## Bi(0001) in contact with RhSi(110)
ML-r²SCAN+rVV10 results
spacing: 1.92 Å